Estimated by a model fitted to DFT

RbCaF3(110) (Pm-3m)/BeO(10-10) (P63mc) junction | surrogate r2SCAN+rVV10 | ideal work of separation (W_sep) 0.93 J/m²
P6/mmm LaGa2(10-11) on P21/c As2Se3(010) | surrogate r2SCAN+rVV10 (remark: this method failed a lab check: work of separation) | ideal work of separation (W_sep) 1.03 J/m²
Cmcm NbB(010) on P3121 Te(10-10) | surrogate r2SCAN+rVV10 (remark: this method failed a lab check: work of separation) | ideal work of separation (W_sep) 3.11 J/m²
Ru(10-11) (P63/mmc)/Hf5Si3(10-10) (P63/mcm) junction | surrogate r2SCAN+rVV10 | ideal work of separation (W_sep) 5.29 J/m²